Predictions of a model fitted to DFT for materials that may not exist (not calculations)

We ran ML-DFT (r2SCAN) on crystalline Os on amorphous ZrO2 with 7 O/nm² between them (remark: a learned potential made the glass) and found that its unrelaxed work of separation is 1.7 J/m².
We ran ML-DFT (r2SCAN) on Ru3Ca on amorphous ZrO2 with 7 O/nm² between them (remark: a learned potential made the glass) and found that its unrelaxed work of separation is 3.1 J/m².